Values estimated by a neural network for known or invented materials:

Y4O4Se3 in Amm2 by ML-DFT (r2SCAN) -> size of hydrostatic d 0.28 pC/N
NaAgP2Cl6F6 in R-3 by ML-DFT (r2SCAN) -> electron polaron binding 133 meV
Sr3GaP3 in Cmce by ML-hybrid DFT (HSE06) -> electronic polarisability 30.6 Å³ per formula unit
GaZn3Al in P-31m by ML-DFT (r2SCAN) -> lowest plasmon 13.4 eV
Sr3Pd4P4 in Pmmm by ML-DFT (r2SCAN) -> density 6.20 g/cm³
ordered CaCl0.5Br1.5 in P-3m1 by ML-r²SCAN+rVV10 shifted to the HSE06 gap -> direct absorption at 589 nm 0.0 per μm
NH5B9Br5Cs in P4/nmm by ML-DFT (r2SCAN) -> r2SCAN gap without the coupling 3.90 eV
GdAlSe3 in Cmc2_1 by ML-r²SCAN+rVV10 shifted to the HSE06 gap -> onset of direct absorption at 1 per μm 2.86 eV
GeTa2O6 in C2/c by ML-DFT (r2SCAN) -> electron polaron binding 286 meV
Y2Mg3Pd4 in P2_1/c by ML-DFT (r2SCAN) -> highest plasma frequency 3.68 eV
Sr4Pa2O9 in P2_1/c by ML-r²SCAN shifted to the HSE06 gap -> onset of direct absorption at 1 per μm 5.60 eV
V2Pt9Ag in P4/mmm by ML-DFT (r2SCAN) -> daylight through a 10 nm film 11.3 %
Rb3V(PO4)2 in P-3m1 by ML-r²SCAN+U -> hole density of states mass 5.5 m_e
Zn2MnTe3 in Cc by ML-DFT (r2SCAN) -> mean field temperature 151 K
DyCrPtO4 in P1 by ML-r²SCAN+U (remark: 4f moments left out) -> net moment 0.001 μB per atom
BaInAgGe3 in Fmmm by ML-DFT (r2SCAN) -> elastic constant (C12) 36 GPa
TlGa2Se3 in Cmcm, absolute temperature 300 K by ML-r²SCAN+rVV10 -> median speed (heat carriers) 1.33 km/s
Ti5NiSb3 in P6_3/mcm by ML-DFT (r2SCAN) -> interband ε2 (3 eV) 13.5
YMn3Fe3Tc in P4/mmm by ML-DFT (r2SCAN) -> lead of parallel spins over the best other order -70 meV per magnetic atom
BaIn2Pb2 in P63/mmc by ML-r²SCAN+rVV10 -> reflectance (633 nm) 58.6 %
NiPd2As2 in Ibam by ML-DFT (r2SCAN) -> transverse sound speed 2.24 km/s
Ca4Mg2Al3Sn3Au4 in Cm by ML-DFT (r2SCAN) -> universal anisotropy index 0.34
LiWO2(PO4) in P21/c by ML-DFT (r2SCAN) -> mean longitudinal polar phonon 73.0 meV
O7H6N2Te in P2_1/m by ML-r²SCAN with spin–orbit coupling -> r2SCAN gap with the coupling 3.89 eV
Ba2Sc3PtGe4 in P-4m2 by ML-DFT (r2SCAN) -> permittivity at 633 nm (ε1) 5.4
Mg3CuSn in Pmma by ML-DFT (r2SCAN) -> highest plasma frequency 7.06 eV
SrAuSnF7 in Pc by ML-DFT (r2SCAN) -> density 5.72 g/cm³
Mg7Rh in R-3m by ML-DFT (r2SCAN) -> interband ε2 (3 eV) 8.0
Ni2W3O8 in P6_3mc by ML-r²SCAN+U -> largest spin moment within a sphere 1.73 μB
ErCo3Si2 in P6_3/mmc by ML-DFT (r2SCAN) -> resistivity times mean free path 14.8 ×10⁻¹⁶ Ω m²
CdHf3Ru4 in Pm-3m by ML-DFT (r2SCAN) -> Young's modulus 246 GPa
K2SrAs4O12 in I-4, interstitial O, in the growth that favours it most by ML-r²SCAN with HSE06 band edges (remark: further charges may be stable) -> formation energy with Fermi level at valence band top (charge +1) 0.99 eV